ML estimates for real and hypothetical materials:

monoclinic MnK2P2O7 (space group P21/c, monoclinic) by ML-r2SCAN+U+rVV10 -> electron effective mass m* 0.5 m_e
monoclinic calcium cadmium oxide (Ca9CdO10) (space group C2/m, monoclinic) by ML-DFT-r2SCAN -> electron effective mass m* 0.5 m_e
monoclinic cesium magnesium sulfide (Cs2MgS3) (space group P21/c, monoclinic) by ML-r2SCAN+rVV10 -> electron effective mass m* 1.3 m_e
trigonal barium indium arsenide (BaInAs) (space group P3m1, trigonal) by ML-r2SCAN+rVV10 -> electron effective mass m* 0.4 m_e
rhombohedral rubidium calcium bromide (Rb4CaBr6) (space group R-3c, rhombohedral) by ML-r2SCAN+rVV10 -> electron effective mass m* 0.4 m_e
triclinic PbSbO5P (space group P-1, triclinic) by ML-DFT-r2SCAN -> electron effective mass m* 0.9 m_e
tetragonal radium aluminum telluride (RaAl2Te4) (space group I422, tetragonal) by ML-r2SCAN+rVV10 -> electron effective mass m* 0.3 m_e
monoclinic LiMo2O4H (space group Cm, monoclinic) by ML-r2SCAN+U -> electron effective mass m* 2.7 m_e
Ba3Zn2Ge17Te12Se10 (space group P1) by ML-r2SCAN+rVV10 -> electron effective mass m* 0.5 m_e
hexagonal lithium calcium arsenide (LiCaAs) (space group P63/mmc, hexagonal) by ML-r2SCAN+rVV10, without spin-orbit coupling, over all directions -> electron effective mass m* 0.5 m_e
monoclinic lithium calcium bismuth sulfide (LiCaBiS3) (space group P21/m, monoclinic) by ML-DFT-r2SCAN -> electron effective mass m* 0.5 m_e
monoclinic lithium terbium yttrium telluride (Li2TbYTe4) (space group P2/m, monoclinic) by ML-r2SCAN+rVV10, without spin-orbit coupling, over all directions -> electron effective mass m* 0.4 m_e
monoclinic C10H17NO3 (space group P21, monoclinic) by ML-r2SCAN+rVV10 -> electron effective mass m* 7 m_e
monoclinic C10H4Br4N2O2 (space group C2/c, monoclinic) by ML-r2SCAN+rVV10 -> electron effective mass m* 5 m_e
AuSe(ZrO4)2 (space group I41/a) by ML-DFT-r2SCAN -> electron effective mass m* 3 m_e
triclinic C10H30N4TcO6 (space group P-1, triclinic) by ML-r2SCAN+rVV10 -> electron effective mass m* 40 m_e